Calculated results with some random noise added

{"compound": "zinc-blende GaAs", "space_group": "F-43m", "system": "nearest-neighbour pair of O substituting for As and substitutional O on the As site", "method": "approximate HSE06", "remark": "the host may rearrange around O_As–O_As(0)", "binding energy (positive if they attract) (Fermi level at mid-gap) [eV]": 0.93}
{"compound": "LiTaO3", "space_group": "R3c", "system": "W interstitial [+6], rhombohedral", "method": "approximate r2SCAN", "remark": "In r2SCAN a form with the displaced host atom further from the guest, or the host further rearranged, lies up to 0.2 eV below the lowest compact form; In r2SCAN the search met a form with two or more host atoms on other elements' sites, 3.4 eV under the path's top; The lowest form's or the saddle's largest moves, in the smaller cell and then in HSE06, add up to over 0.8 Å, so HSE06's value is less sure", "diffusion barrier (in all three dimensions) [eV]": 4.83}